Machine-learning estimates, not calculations

formula & symmetry & case & theory & result \\
\hline
α-Al2O3 & R-3c & Te at an O site next to a vacant O site & estimated HSE06 & Fermi-level-dependent binding energy at the valence band's top -0.99 eV \\
ferroelectric orthorhombic HfO2 & - & interstitial Be atom paired with substitutional Mg on the Hf site at nearest-neighbour distance & ML-HSE06 & binding energy with pair and constituents neutral 8 eV \\
wurtzite GaN & P63mc & F on N's site next to Sn on Ga's site & ML-HSE06 & energy lowering upon pairing, F_N(+2) + Sn_Ga(+1) → F_N–Sn_Ga(+3) -1.38 eV \\
CuAu-I ordered InGaAs2 & P-4m2 & Lu on In's site next to Ta on In's site, an ordered alloy & surrogate HSE06 & stabilization energy of the pair in Lu_In(0) + Ta_In(0) → Lu_In–Ta_In(0) 0.04 eV \\
tetragonal SrTiO3 & - & Na on Sr's site next to interstitial N & surrogate HSE06 & binding energy at E_F = the conduction band's bottom 0.06 eV \\
zinc-blende CdTe & F-43m & first-neighbour pair formed by In on the Cd sublattice and the I-on-Te substitution & ML-HSE06 & binding energy (positive if they attract) (Fermi level at the conduction band's bottom) -0.05 eV \\
2H-MoS2 & - & substitutional Zn on the Mo site and one N atom in an interstitial position side by side & surrogate HSE06 & binding energy of the pair in charge state -1 1.51 eV \\
diamond cubic Si & Fd-3m & Pd_Si-Co_i pair & ML-predicted HSE06 & complex binding energy with E_F at mid-gap 0.68 eV \\